Estimates, from a fitted model

For each compound: ML-estimated band gap [eV]; ML-estimated melting point [K]
Ag₀.₉₈Cu₀.₀₂LaSiS₄: 3.3, 1366
Ge1 K2 S6 Sn2 (space group P-3, #147): 2.3, 889
Ge1 Mg1 Sb2 (space group I-42d, #122): 0.9, 765
Ca2 Fe1 In1 O5: 2.2, 1900
Cd₀.₉₆Ca₀.₀₄F₂: 6.9, 1322
Cu₀.₁₆Cd₀.₈₄Cr₂Se₄: 1.2, 1429
As1 K3 Se11 Zr2: 1.7, 983
NaGaSe2S6: 2.3, 570
Mn4 O9 Sb2 (space group P-3c1, #165): 2.8, 1729
Cd₀.₉Mg₀.₁Se (space group F-43m, #216): 1.9, 1387
InAg₁.₇₅Sb₄.₃₁₂₅Bi₁.₄₃₇₅Se₁₁: 0.8, 863
Na₁.₉₆Ca₀.₀₄BiAu: 0.59, 821
Gd2 Ge6 K4 O21 Ti2: 3.8, 1420
I6 K1 Rb2 Y1: 3.7, 894
CuAl₀.₂₁Ga₀.₇₉Te₂: 1.4, 1112
Na2CoS2: 1.9, 1137